compound  functional  remark  Schottky barrier to the conduction band [eV]
Ir3Si4(100)/NdOCl(001) Schottky contact  ML-r2SCAN+rVV10 with HSE06 band edges  this method failed a lab check; 4f levels left out  2.08
Ni3Se2(11-20)/polar orthorhombic ZrO2(110) Schottky contact  ML-r2SCAN+rVV10 with HSE06 band edges  this method failed a lab check  2.01